Approximate values from a learned model for known or invented materials

When the strontium iridium niobium germanide Sr2Ir2Nb3Ge (Cm) is calculated with ML-r²SCAN, the minimum unscreened plasma energy over polarizations is 1.36 eV.

We ran ML-r²SCAN on Ti2V3W intermetallic (R-3m) and found that its minimum unscreened plasma energy over polarizations is 3.45 eV.

We ran ML-r²SCAN on Mg2RuRh3 (R-3m) and found that its minimum unscreened plasma energy over polarizations is 3.50 eV.

We ran ML-r²SCAN on LaZn2Sn (Pbcm) and found that its minimum unscreened plasma energy over polarizations is 2.68 eV.

We ran ML-r²SCAN on Sr2Au4Al3In intermetallic (P-4m2) and found that its minimum unscreened plasma energy over polarizations is 3.50 eV.

We ran ML-r²SCAN on Mg4RuRh2 (R-3m) and found that its minimum unscreened plasma energy over polarizations is 3.31 eV.

We ran ML-r2SCAN+rVV10 on CaBi5 intermetallic (Immm) and found that its minimum unscreened plasma energy over polarizations is 4.39 eV.

When the calcium lanthanum yttrium antimonide CaLaY2Sb4 (P2/m) is calculated with ML-r2SCAN+rVV10, the minimum unscreened plasma energy over polarizations is 2.43 eV.